These calculated values have been blurred a little, so none is exact

Q: What does approximate HSE06 give for a complex of a La-for-Hf substitution and a Mg-for-Hf substitution (La(Hf)–Mg(Hf)) in m-HfO2 (remark: the host may rearrange around La_Hf–Mg_Hf(0))?
A: The association energy (neutral defects, isolated defects minus complex) is 1.89 eV.

Task: estimate the approximate HSE06 result for S on C's site next to S on C's site in C (Fd-3m).
Answer: association energy (S(C)^+ + S(C)^+ -> (S(C)–S(C))^2+, isolated defects minus complex) 0.15 eV

Q: What does approximate HSE06 give for a complex of a Zn-for-Sn substitution and a Zn-for-Sn substitution (Zn(Sn)–Zn(Sn)) in rutile SnO2 (remark: the host may rearrange around Zn_Sn–Zn_Sn(0))?
A: The association energy (neutral defects, isolated defects minus complex) is 2.31 eV.

Task: estimate the approximate HSE06 result for As on B's site next to Si on B's site in cubic BAs (F-43m).
Answer: association energy (As(B)^0 + Si(B)^+ + e⁻ -> (As(B)–Si(B))^0, isolated defects minus complex) 0.45 eV

Task: estimate the approximate HSE06 result for a complex of a substitutional Au impurity and interstitial Li (Au(Si)–Li(i)) in Si-I.
Answer: association energy (Au(Si)^- + Li(i)^+ -> (Au(Si)–Li(i))^0, isolated defects minus complex) 0.9 eV

Q: What does approximate HSE06 give for a complex of a F-for-O substitution and interstitial H (F(O)–H(i)) in sinoite (Si2N2O) (remark: the host may rearrange around F_O–H_i(0); the host may rearrange around F_O(0))?
A: The association energy (neutral defects, isolated defects minus complex) is 4.4 eV.

Task: estimate the approximate HSE06 result for a complex of a Cd-for-In substitution and interstitial H (Cd(In)–H(i)) in zinc-blende InP.
Answer: association energy (neutral defects, isolated defects minus complex) 1.82 eV

Q: What does approximate HSE06 give for a complex of a Cl-for-S substitution and a Re-for-W substitution (Cl(S)–Re(W)) in 2H-WS2 (remark: the donor level of Re_W is probably too deep)?
A: The association energy (neutral defects, isolated defects minus complex) is 0.72 eV.

Q: What does approximate HSE06 give for a complex of a C-for-O substitution and a Sn-for-Ga substitution (C(O)–Sn(Ga)) in monoclinic Ga2O3 (remark: C_O–Sn_Ga(+5) may not be converged; C_O(+5) may not be converged)?
A: The association energy (Fermi level at the host's own trapped hole's level, isolated defects minus complex) is -1.17 eV.

Q: What does approximate HSE06 give for a complex of a Hf-for-Zr substitution and a La-for-Zr substitution (Hf(Zr)–La(Zr)) in baddeleyite (ZrO2) (remark: the host may rearrange around Hf_Zr–La_Zr(+1); the host may rearrange around La_Zr(+1))?
A: The association energy (Hf(Zr)^0 + La(Zr)^+ -> (Hf(Zr)–La(Zr))^+, isolated defects minus complex) is 0.39 eV.

Task: estimate the approximate HSE06 result for Al on Ge's site next to In on Ge's site in diamond-cubic Ge (Fd-3m).
Answer: association energy (Al(Ge)^- + In(Ge)^- -> (Al(Ge)–In(Ge))^2-, isolated defects minus complex) -0.63 eV

Task: estimate the approximate HSE06 result for a complex of a F-for-C substitution and interstitial O (F(C)–O(i)) in 4H-SiC (P6_3mc, hexagonal).
Answer: association energy (F(C)^0 + O(i)^0 -> (F(C)–O(i))^0, isolated defects minus complex) 5 eV